{"compound": "tetragonal Nb₃Si₂(100)/tetragonal Zr₃Ge(100) interface", "method": "ML-r2SCAN+rVV10", "interfacial contact potential [eV]": -0.06}
{"compound": "orthorhombic Th₂Mn₇", "space_group": "Pbam, no. 55", "method": "ML-DFT-r2SCAN", "D(EF) [per eV per atom]": 0.78}
{"compound": "monoclinic Pd₃AgAl₂", "space_group": "P2₁/m, no. 11", "method": "ML-DFT-r2SCAN", "interband ε2 at 1.5 eV": 16.5}
{"compound": "orthorhombic Ca₂CdP₂", "space_group": "Cmc2₁, no. 36", "method": "ML-r2SCAN+rVV10", "vibrational zero-point energy [meV/atom]": 34.3}